Estimates, from a fitted model

Columns: ML-estimated thermal conductivity [W/(m K)]; ML-estimated linear thermal expansion coefficient [ppm/°C]; ML-estimated bulk modulus K [GPa]; ML-estimated atomic volume [Å^3]; ML-estimated enthalpy of formation ΔH_f [eV/atom]
Mg2Ge0.86Si0.14 4.04 14.5 54 21.6 -0.34
HoAsS 4.15 12.7 97 20.1 -1.70
Mn0.1Co3.9B6O13 9.6 6.3 198 9.01 -2.27
RbHoC2N4 2.92 14.7 55 16.14 -0.76
Zr3Sb4Rh3 4.57 9.7 135 19.57 -0.92
Ag2PbS3 0.428 11.7 42.2 23.6 -0.20
Li9BiTe6 0.89 26.6 26.2 24.3 -0.93
TbV8Si2AgTe18 0.84 13.3 48.3 25.8 -0.53
Li2Co4O7 8.9 12.4 152 8.73 -1.55
Gd2Mo4SO14 (P-1) 1.73 10.0 62 15.31 -2.44
SnGa2SiSe6 (R3) 0.88 11.2 33.9 25.7 -0.59
K2AlCrTe2Se2 0.84 20.8 25.1 29.0 -0.98
NiAsV 3.53 13.0 155 13.02 -0.46
Mg2.4Be0.6Sb2 (P-3m1) 2.37 18.9 42.2 24.5 -0.39
NaTlTe 0.52 30.8 19.3 31.3 -0.60
LiY0.15Lu0.85F4 3.88 14.2 86 11.65 -4.03